A fitted model's guesses for possibly hypothetical materials (not calculations).

[ML-r2SCAN] ThFeCH in P42/mmc, neutral Fe vacancy, Fe-rich: ΔEf = 1.3 eV
[ML-r2SCAN] ZrTi3O8 in P2, neutral Ti vacancy, Ti-rich: ΔEf = 14.0 eV
[ML-r2SCAN] orthorhombic Ga13Ge2V33 in F222, No. 22, neutral missing vanadium atom, V-rich conditions: ΔEf = 0.6 eV
[ML-r2SCAN+U] triclinic lithium gallium niobium oxide Li7GaNb2O10 in P-1, No. 2, neutral missing oxygen atom, O-rich conditions: ΔEf = 5.8 eV
[ML-r2SCAN] tetragonal cesium rhodium telluride CsRh40Te8 in P4/mmm, No. 123, neutral missing tellurium atom, Te-rich conditions: ΔEf = 2.4 eV
[ML-r2SCAN] PtC in P21/m, neutral C vacancy, C-rich: ΔEf = 0.2 eV
[ML-r2SCAN] triclinic lithium uranium vanadium oxide LiUVO6 in P-1, No. 2, neutral missing oxygen atom, O-rich conditions: ΔEf = 3.3 eV
[ML-r2SCAN] orthorhombic Ag2S4SiZn in Pmn2_1, No. 31, neutral missing zinc atom, Zn-rich conditions: ΔEf = 3.0 eV
[ML-r2SCAN] rhombohedral scandium hafnium tungsten nitride Sc2Hf6WN9 in R3m, No. 160, neutral missing nitrogen atom, N-rich conditions: ΔEf = 1.2 eV
[ML-r2SCAN] Pd13S3 in Fd-3m, neutral S vacancy, S-rich: ΔEf = 2.0 eV
[ML-r2SCAN] tetragonal BCCaPd in P4/nmm, No. 129, neutral missing carbon atom, C-rich conditions: ΔEf = 0.8 eV
[ML-r2SCAN] hexagonal La-Mg-Ir compound LaMgIr in P-62m, No. 189, neutral missing magnesium atom, Mg-rich conditions: ΔEf = 1.7 eV